Surrogate-model predictions

{"formula": "monoclinic hafnia", "case": "Si on the O site next to interstitial Be (Si_O–Beᵢ)", "xc": "ML-DFT-HSE06", "pair binding energy (energy released on pairing) for neutral pair from neutral constituents [eV]": 4.21}